All results below come from a machine-learned surrogate that estimates what the named method would give; none is a calculation or measurement. Some random noise has been added.

Within ML-r2SCAN, the best-site segregation energy (interface minus semiconductor interior) for the Re (hcp)/Si(111) heterointerface hosting the Sn-on-Si substitution (remark: an idealized interface) comes to 0.05 eV.
For the H_i defect at the plane of contact between CaSi and Si(110) (remark: an idealized interface), ML-r2SCAN gives the segregation energy per atom (most stable interface position minus a position inside the semiconductor) as -1.22 eV.
The short answer is that the ML-HSE06 neutral-state binding energy for one W atom adsorbed on the sheet in the first coordination shell of one Ti atom in place of a host Mo atom in single-layer MoSe2 is about 1.4 eV.
Within ML-r2SCAN, the impurity-modified work of separation for Na(110) bonded to rock salt-structured BaO(001) with Cl at a coverage of 0.80 ML in between (remark: not checked against measurements) comes to 0.7 J m⁻².
With ML-HSE06, the E_b for neutral pair from neutral constituents (positive if bound) for substitutional nickel on the nitrogen site paired with a vanadium interstitial in orthorhombic N2OSi2 (Cmc21, #36) is about 2.8 eV.
If you need the relaxed separation work (lower of the values for leaving the impurity on the film or on the substrate) for ZrO2(-111) (baddeleyite type) coated with CoAl(110), with 9.0e14 atoms/cm² of O at the boundary (remark: not checked against measurements), ML-r2SCAN gives 1.0 J m⁻².
The ML-r2SCAN+rVV10 functional places the relaxed work of separation (cost per unit area of detaching the film, with the impurity on the more favourable face) for the Pd(111)-on-wurtzite-structured BeO(10-10) interface carrying P at 8.5 atoms per nm² (remark: this method failed a lab check: a work of adhesion's change between two substrates) at 0.6 J m⁻².
ML-r2SCAN+rVV10 separation energy per unit area (after relaxation, impurity kept on the side that minimizes the energy) for fluorite-structured NiSi2(111) covered first with 9.0 P atoms per square nanometre and then with TiAl(101) (remark: this method has passed no lab check, and failed one on pairs that react): 1.59 J m⁻².
Within the ML-HSE06 approximation, the interstitial trapping energy for a monovacancy with one N substituted in its first shell in Si with interstitial Sc attached (remark: all defects neutral) takes the value 4.4 eV.
